Estimates for ideal, clean interfaces

According to surrogate r²SCAN+rVV10, As$_2$Te$_3$(100) (C2/m) on LaCuO$_2$(11-20) (R-3m) has a work of separation of 0.29 J/m2.